formula, symmetry, case, functional, remark, result
a-SiO2 with an Os3Hf metal gate, -, -, ML-r2SCAN, a learned potential made the glass, ideal work of separation with unrelaxed surfaces 1.9 J m-2
CoGa2O3, "P-3m1, No. 164", -, "ML-r²SCAN, quasi-harmonic to first order", -, mean linear thermal expansion coefficient at 300 K from r2SCAN 9 ppm/K
LaCo2Si2, "P4/nmm, No. 129", "Vac_La[0] defect, La-rich", ML-r2SCAN, -, E_f 4.4 eV
Y(10-10)–1L SnSe interface, -, -, ML-r²SCAN+rVV10, -, work of separation without relaxation 4.1 J m-2
YAg2ScS4, "P2/m, No. 10", -, ML-r2SCAN, -, estimated band gap E_g 1.6 eV
Ba(BF4)2, Fddd, -, ML-HSE06, -, estimated band gap E_g 10.3 eV
In3GaAl8P12, "P312, No. 149", -, ML-r²SCANh, -, static k value 10
amorphous 74.2HfO2·18.3TeO2·7.5Al2O3, -, -, ML-r²SCAN with HSE06's shift, a learned potential made the glass; this method failed a lab check, estimated Tauc-plot optical bandgap 4.4 eV
PrV3(BTe3)4, "P1, No. 1", -, ML-HSE06, 4f levels left out, estimated band gap E_g 0.4 eV
ZnSe0.875S0.125/Al0.25In0.75Sb heterostructure on a (001) GaAs substrate, -, -, ML-HSE06+SOC, this method failed a lab check, conduction band offset E_c(In0.75Al0.25Sb) − E_c(ZnS0.125Se0.875) -0.2 eV
P42/mnm IrO2(101) on P21/c BaO2H2(10-1), -, -, ML-r²SCAN+rVV10 with HSE06 band edges, this method failed a lab check, Φ_Bn 3.3 eV
In3Al2F9, "R-3c, No. 167", -, ML-r2SCAN, without LO-TO splitting, highest-frequency Γ mode without LO–TO splitting 642 1/cm
Sn2VO6, P63mc, (11-20) surface, ML-r²SCAN+U, -, E_surf 1.0 J m-2
aluminum containing dissolved yttrium at 550 kelvin, -, -, ML-r2SCAN, -, free energy change per solute atom on segregation from the bulk to grain boundaries -0.9 eV
La7PdNb24O72, P1, (211) surface, ML-r2SCAN, -, ionization potential 6.4 eV
Ni12Cu2Si7, P-6, (10-11) surface, ML-RPBE, -, ΔE_O (RPBE) -0.2 eV
Na3LiNp2S6, "C2/m, No. 12", -, ML-r2SCAN, without LO-TO splitting, highest-frequency Γ mode without LO–TO splitting 315 1/cm
Ag(001) on NaCl(110) (rock salt structure), -, -, ML-r²SCAN+rVV10 with HSE06 band edges, -, Φ_Bn 2.6 eV
Ge2BP, "R3m, No. 160", -, ML-HSE06, -, estimated band gap E_g 0.5 eV
magnesium sulfate (MgSO4), "Cmcm, No. 63", "Ni_Mg defect, under the most favorable growth conditions for the defect", ML-r²SCAN with HSE06 band edges, further charges may be stable, ΔH_f (E_F = E_VBM + E_g/2) 0.1 eV
ThSe2(101) grown on InGaO3(0001), -, -, ML-r²SCAN+rVV10 with HSE06 band edges, -, valence band offset E_v(ThSe2) − E_v(InGaO3) 2.9 eV
a-Ge15As41Se44, -, -, ML-r2SCAN, a learned potential made the glass, static dielectric constant 11
amorphous 83Ga2O3·17Al2O3, -, -, ML-r²SCAN+rVV10, a learned potential made the glass, mass density (ρ) 4.9 g/cm^3
AlInAs2(100) [zincblende (110)] grown on AlAs(100), -, -, ML-r²SCAN+rVV10 with HSE06 band edges, -, valence band offset E_v(AlInAs2) − E_v(AlAs) 0.4 eV